A fitted model's guesses (not first-principles results).

formula; symmetry; functional; remark; result
MoAu₃; P4/nmm, No. 129; ML-DFT-r2SCAN; -; enthalpy of formation 0.02 eV/atom
melt-quenched amorphous In₂O₃-ZnO-GeO₂ (molar ratio 33.3:52:14.7); -; ML-r2SCAN+rVV10; a learned potential made the glass; Young's modulus 99 GPa